Approximate values: calculated results with some random noise added.

The approximate r²SCAN functional places the binding energy E$_b$ ($\mathrm{Ca_{Ga}}^{×}$ + $\mathrm{Zn_{Ga}}$′ ⇌ ($\mathrm{Ca_{Ga}}$–$\mathrm{Zn_{Ga}}$)′, positive means attraction) for the $\mathrm{Ca_{Ga}}$-$\mathrm{Zn_{Ga}}$ complex in GaN at 0.27 eV.
Within approximate r²SCAN, the binding energy E$_b$ ($\mathrm{F_{O}}^{•}$ + $\mathrm{Hf_{Al}}$′ ⇌ ($\mathrm{F_{O}}$–$\mathrm{Hf_{Al}}$)$^{×}$, positive means attraction) for the $\mathrm{F_{O}}$-$\mathrm{Hf_{Al}}$ complex in alpha-Al$_2$O$_3$ comes to 1.62 eV.
Property: binding energy E$_b$ (Fermi energy at mid-gap, positive means attraction); system: the $\mathrm{Hf_{Y}}$-$\mathrm{H_{i}}$ complex in bixbyite Y$_2$O$_3$; approximate HSE06 value: about 0.1 eV.
Evaluating the binding energy E$_b$ (Fermi energy at mid-gap, positive means attraction) for the $\mathrm{Si_{Al}}$-$\mathrm{V_{Al}}$ complex in α-Al$_2$O$_3$ (remark: Si_Al–v_Al can rearrange into a lower defect; v_Al can rearrange into a lower defect) with approximate HSE06 gives about 1.66 eV.
The entry for the $\mathrm{S_{O}}$-$\mathrm{F_{i}}$ complex in m-HfO$_2$ (remark: S_O–F_i can rearrange into a lower defect; F_i can rearrange into a lower defect) records the approximate HSE06 binding energy E$_b$ (Fermi energy at the conduction band edge, positive means attraction) as about 0.37 eV.
For reference, the approximate r²SCAN binding energy E$_b$ ($\mathrm{Pt_{Si}}^{×}$ + $\mathrm{Te_{Si}}^{••}$ ⇌ ($\mathrm{Pt_{Si}}$–$\mathrm{Te_{Si}}$)$^{••}$, positive means attraction) for the $\mathrm{Pt_{Si}}$-$\mathrm{Te_{Si}}$ complex in Si is 0.70 eV.
Method: approximate r²SCAN; property: binding energy E$_b$ ($\mathrm{Sc_{Hf}}$′ + $\mathrm{V_{O}}$′′ ⇌ ($\mathrm{Sc_{Hf}}$–$\mathrm{V_{O}}$)′′′, positive means attraction); structure: the $\mathrm{Sc_{Hf}}$-$\mathrm{V_{O}}$ complex in ordered Hf$_{0.5}$Zr$_{0.5}$O$_2$ (Pc, chemically ordered alloy); value: about -0.6 eV.
Going by approximate PBE0, the binding energy E$_b$ ($\mathrm{La_{Ca}}^{•}$ + $\mathrm{Y_{Ca}}^{•}$ ⇌ ($\mathrm{La_{Ca}}$–$\mathrm{Y_{Ca}}$)$^{••}$, positive means attraction) for the $\mathrm{La_{Ca}}$-$\mathrm{Y_{Ca}}$ complex in alpha-CaF$_2$ should be -0.64 eV.
Our approximate r²SCAN estimate of the binding energy E$_b$ ($\mathrm{Hf_{Ge}}^{×}$ + $\mathrm{V_{Ge}}$′′′′ ⇌ ($\mathrm{Hf_{Ge}}$–$\mathrm{V_{Ge}}$)′′′′, positive means attraction) for the $\mathrm{Hf_{Ge}}$-$\mathrm{V_{Ge}}$ complex in quartz-type GeO$_2$ (remark: Hf_Ge–v_Ge(-4) may not be converged; v_Ge(-4) may not be converged; v_Ge can rearrange into a lower defect) is about 0.64 eV.
Modelling Sc on Hf's site next to a vacancy of O in HfZrO4 (Pc, an ordered alloy) with approximate PBE0, one finds that the binding energy E$_b$ ($\mathrm{Sc_{Hf}}$′ + $\mathrm{V_{O}}$′′ ⇌ ($\mathrm{Sc_{Hf}}$–$\mathrm{V_{O}}$)′′′, positive means attraction) is about -0.16 eV.
The binding energy E$_b$ (Fermi energy at mid-gap, positive means attraction) that approximate HSE06 assigns to the $\mathrm{V_{Ca}}$-$\mathrm{H_{i}}$ complex in CaF$_2$ (Fm-3m) is 2.5 eV.
The value we adopt for the approximate r²SCAN binding energy E$_b$ ($\mathrm{Cl_{S}}^{×}$ + $\mathrm{H_{i}}$′ ⇌ ($\mathrm{Cl_{S}}$–$\mathrm{H_{i}}$)′, positive means attraction) of Cl on S's site next to interstitial H in 2H-WS2 (P63/mmc) is 0.70 eV.
